Predictions of a model fitted to DFT for possibly hypothetical materials (not calculations).

Calculations on a (11-20)-oriented surface of CoSb3Te6 (space group R3m) with ML-RPBE yield a DFT-RPBE adsorption energy E_ads of O of 1.18 eV. With ML-HSE06 on a learned potential's paths, we obtain for O_i diffusion in Co6Ta2Mo2O17 (space group R32) (ion charge: 2, path: the easiest) a migration barrier Em of 1.09 eV. Calculations on the CdS(000-1)/Co interface with ML-r²SCAN yield an interface energy E_int of 1.61 J m-2. Calculations on Cu2GeSiS4 (space group P3121) with ML-r2SCANh yield an ε(0) of 13.5. With ML-r2SCAN+rVV10 with HSE06 band edges, we obtain for BaAl2O4(0001) [P6322] grown on Ga2O3(10-11) [R-3c], lattice match 3 a valence band offset of BaAl2O4 with respect to Ga2O3 of 0.60 eV. Calculations on Li3Sc2PuS6 (space group C2/m) (temperature: 300) with ML-r2SCAN+rVV10 yield an average LTC at 300 K excluding isotope scattering, from r2SCAN Boltzmann transport calculations of 2.78 W m⁻¹ K⁻¹. Calculations on a H interstitial in Ba3CdTe4 (space group P-43m) with an ML model of the study of a defect (r2SCAN+rVV10, against HSE06's band edges) (remark: further charges may be stable) yield an E_form (mid-gap Fermi level, growth conditions favoring the defect) of 1.55 eV. With ML-HSE06, we obtain for Ag6TiF12 (space group R-3) an estimated energy band gap of 0.00 eV. Calculations on Sb on Se's site in NaSbSe2 (space group C2/c) (in the growth that favours it most) with ML-r2SCAN with HSE06 band edges (remark: further charges may be stable) yield a ΔHf (EF = E_VBM + Eg/2) of 0.83 eV. With ML-r²SCAN, we obtain for AgSi2BO6 (space group C2/c) (remark: without LO-TO splitting) a maximum zone-center phonon frequency (no LO-TO splitting) of 1188 cm^-1. With ML-r2SCAN+rVV10 with HSE06 band edges, we obtain for the Ta2N(0001) [P-31m]/CuAlO2(01-12) [R-3m] interface (remark: this method failed a lab check) a ΦBn of 1.51 eV. With ML-HSE06, we obtain for ZrAsO3N (space group P21/c) a high-frequency relative permittivity of 4.48. Calculations on the Ta2Ni(110) [I4/mcm]/Bi2Te2S(0001) [R-3m] interface with ML-r2SCAN+rVV10 with HSE06 band edges (remark: this method failed a lab check) yield a ΦBn of -0.54 eV. With ML-r2SCAN+U, we obtain for MgV7Sn8O24 (space group P4/mmm) a plasma energy of 0.71 eV. With ML-r²SCAN, we obtain for V2Rh3Ir3 (space group Amm2) a plasma energy of 4.69 eV. With ML-r2SCAN+rVV10, we obtain for amorphous silicon titanium boron oxide (Si0.78Ti0.15B0.07O1.965) (remark: a learned potential made the glass) a formation energy E_f of -2.99 eV/atom.